# Properties predicted by machine learning for real and hypothetical materials (not calculations)

According to ML-r²SCAN, Ti2NbPt3 (space group P4/mmm) has a bare plasma frequency ωpl of 5.3 eV.
At the ML-r2SCAN+rVV10 level, 1L MoTe2 on a 1T-TaSe2 electrode shows a Wad (unrelaxed) of 0.3 J/m2.